Approximate values from a learned model:

ML-r2SCAN+rVV10 with HSE06 band edges run on platinum(111) on top of lead(II) oxide (001) (litharge type) finished: barrier height Φ_Bn = 0.94 eV
ML-r2SCAN+rVV10 with HSE06 band edges run on Pb(111) on TiO2(110) (brookite structure) finished: barrier height Φ_Bn = 0.43 eV
ML-r2SCAN+rVV10 with HSE06 band edges run on nickel monoaluminide (110) on top of aluminum fluoride (101̄0) (rhombohedral trifluoride type) finished: barrier height Φ_Bn = 2.52 eV
ML-r2SCAN+rVV10 with HSE06 band edges run on Rh(001) on BaO(001) (rock salt structure) finished: barrier height Φ_Bn = 1.45 eV
ML-r2SCAN+rVV10 with HSE06 band edges run on Ti(0001) on Zr-ended CaZrO3(010) (orthorhombic perovskite structure) finished: barrier height Φ_Bn = 1.28 eV
ML-r2SCAN+rVV10 with HSE06 band edges run on palladium(001) on top of zinc oxide (101̄0) (wurtzite type) finished: barrier height Φ_Bn = 0.63 eV
ML-r2SCAN+rVV10 with HSE06 band edges run on scandium trialuminide (111) on top of potassium magnesium fluoride (110) (cubic perovskite type) finished: barrier height Φ_Bn = 2.73 eV
ML-r2SCAN+rVV10 with HSE06 band edges run on silver(001) on top of sodium tantalate (120) (orthorhombic perovskite type) finished: barrier height Φ_Bn = 0.04 eV
ML-r2SCAN+rVV10 with HSE06 band edges run on rhodium(111) on top of calcium fluoride (110) (fluorite type) finished: barrier height Φ_Bn = 4.77 eV
ML-r2SCAN+rVV10 with HSE06 band edges run on Bi(0001) on Hf-ended SrHfO3(010) (orthorhombic perovskite structure) finished: barrier height Φ_Bn = 3.12 eV
ML-r2SCAN+rVV10 with HSE06 band edges run on Pt₃Sn(111) on top of calcium stannate (001) (orthorhombic perovskite type) finished: barrier height Φ_Bn = 1.31 eV
ML-r2SCAN+rVV10 with HSE06 band edges run on Ta(110) on SrO-ended SrTiO3(001) (cubic perovskite structure) finished: barrier height Φ_Bn = -0.10 eV
ML-r2SCAN+rVV10 with HSE06 band edges run on scandium trialuminide (111) on top of hafnium oxide (001) (baddeleyite structure) finished: barrier height Φ_Bn = 1.34 eV
ML-r2SCAN+rVV10 with HSE06 band edges run on rhodium(001) on top of lead tungstate (001) (scheelite type) finished: barrier height Φ_Bn = 1.91 eV
ML-r2SCAN+rVV10 with HSE06 band edges run on CuAu(101) on top of magnesium tungstate (010) (wolframite type) finished: barrier height Φ_Bn = 1.23 eV
ML-r2SCAN+rVV10 with HSE06 band edges run on cobalt(0001) on top of strontium molybdate (112) (scheelite type) finished: barrier height Φ_Bn = 1.02 eV
ML-r2SCAN+rVV10 with HSE06 band edges run on V(110) on SnO2(110) (rutile structure) finished: barrier height Φ_Bn = -0.49 eV
ML-r2SCAN+rVV10 with HSE06 band edges run on Au(001) on Sr-ended SrHfO3(101) (orthorhombic perovskite structure) finished: barrier height Φ_Bn = 3.29 eV
ML-r2SCAN+rVV10 with HSE06 band edges run on CuAu(101) on top of gallium nitride (101̄0) (wurtzite type) finished: barrier height Φ_Bn = 1.58 eV
ML-r2SCAN+rVV10 with HSE06 band edges run on titanium nitride (001) on top of beryllium aluminate (100) (olivine type) finished: barrier height Φ_Bn = 4.29 eV
ML-r2SCAN+rVV10 with HSE06 band edges run on indium(101) on top of strontium molybdate (112) (scheelite type) finished: barrier height Φ_Bn = 0.86 eV
ML-r2SCAN+rVV10 with HSE06 band edges run on cobalt(0001) on top of aluminum fluoride (112̄0) (rhombohedral trifluoride type) finished: barrier height Φ_Bn = 2.21 eV
ML-r2SCAN+rVV10 with HSE06 band edges run on cobalt(0001) on top of Al-terminated lithium aluminate (101) (γ-LiAlO2 type) finished: barrier height Φ_Bn = 3.22 eV
ML-r2SCAN+rVV10 with HSE06 band edges run on nickel(111) on top of yttrium orthoaluminate (100) (orthorhombic perovskite type) finished: barrier height Φ_Bn = 3.39 eV